Estimates for ideal, clean interfaces

crystal  functional  remark  ideal work of separation [J m⁻²]
R-3m RbLaO2(0001) on Fd-3m Ag2MoO4(111)  estimated r2SCAN+rVV10  -  0.52
Si-terminated caesium chloride-structured RuSi(111)/Sc(0001) interface  estimated r2SCAN+rVV10  this method has passed no lab check, and failed one on pairs that react  3.86
Cmcm BaZnOS(010) on Pnma CaH2(011)  estimated r2SCAN+rVV10  -  0.53
monoclinic ZrO₂(110) on top of rhombohedral RbHoSe₂(0001)  estimated r2SCAN+rVV10  -  0.28
Im-3m Na(111) on Fm-3m Cu(111)  estimated r2SCAN+rVV10  -  1.29
MAX-phase Ti₂GaN(0001) on top of fcc Th(111)  estimated r2SCAN+rVV10  -  3.12
P6/mmm ThNi2(0001) on C2/m CuAl(001)  estimated r2SCAN+rVV10  -  4.02
trigonal SiTe₂(0001) on top of cubic BaF₂(111)  estimated r2SCAN+rVV10  this method failed a lab check: work of separation  0.22
P3121 Se(10-10) on Pmc21 AlGaN2(100) [wurtzite (11-20)]  estimated r2SCAN+rVV10  -  0.69
Pm-3m TbHg(100) on I4/mmm In(110)  estimated r2SCAN+rVV10  -  2.24
orthorhombic Ag₃PS₄(100) on top of orthorhombic SrZnO₂(101)  estimated r2SCAN+rVV10  -  0.92
Pnma PtGe(101) on C2/m CuAl(11-2)  estimated r2SCAN+rVV10  -  2.62